These calculated values have been blurred a little, so none is exact

## rutile SnO2, complex of F in place of one O atom and Ga substituting for Sn
approximate HSE06 results
complex binding energy, F_O(+1) + Ga_Sn(-1) → F_O–Ga_Sn(0): 0.65 eV

## HfSiO4 (space group I41/amd), vacant O site beside P in place of one Si atom
approximate HSE06 results
neutral binding energy: 1.75 eV

## α-Al2O3, Ga-on-Al substitution directly beside the Al monovacancy
approximate HSE06 results
remark: Ga_Al–v_Al can rearrange into a lower defect; some electrons of Ga_Al(-2) may be the host's own; v_Al can rearrange into a lower defect
binding energy (Fermi level at the conduction band's bottom): -0.67 eV

## wurtzite AlN, Si-on-Al substitution next to Si on the Al sublattice
approximate HSE06 results
energy gain upon Si_Al(+1) + Si_Al(+1) → Si_Al–Si_Al(+2): -0.61 eV

## monoclinic HfO2, single Ta atom replacing Hf adjacent to Si substituting for Hf
approximate HSE06 results
energy lowering upon pairing, Si_Hf(-1) + Ta_Hf(0) → Si_Hf–Ta_Hf(-1): 0.28 eV

## monoclinic ZrO2 (space group P21/c), Hf on Zr's site next to interstitial F
approximate HSE06 results
remark: Hf_Zr–F_i can rearrange into a lower defect; the host may rearrange around F_i(0); F_i can rearrange into a lower defect
binding energy of the 0 complex: -0.31 eV

## zinc-blende BAs, single As atom replacing B and the C_As substitutional defect on neighbouring sites
approximate HSE06 results
remark: As_B–C_As can rearrange into a lower defect
energy released by the reaction As_B(0) + C_As(-1) → As_B–C_As(-1): 1.16 eV

## 2H-MoS2 (space group P63/mmc), nearest-neighbor pair of Ti replacing a Mo atom and N in place of one S atom
approximate HSE06 results
E_B (neutral): -0.19 eV

## low quartz (SiO2), Al-on-Si substitution directly beside C occupying one Si site
approximate HSE06 results
binding energy (positive if they attract) (Fermi level at the valence band's top): 0.39 eV

## wurtzite GaN, Zn replacing a Ga atom beside S replacing a N atom
approximate HSE06 results
energy released by the reaction S_N(+1) + Zn_Ga(-1) → S_N–Zn_Ga(0): 0.68 eV

## β-Si3N4, Mg in place of one Si atom next to Ti substituting for Si
approximate HSE06 results
binding energy (positive if they attract) (between neutral defects): 0.53 eV

## 4H-SiC, As replacing a Si atom next to a B_C substitution
approximate HSE06 results
binding energy of the neutral pair: 3.69 eV